Learned estimates of DFT results for materials that may not exist:

According to an ML model of a learned potential, Si0.56Mg0.44O0.99N0.38 glass has a density of 2.7 g/cm³.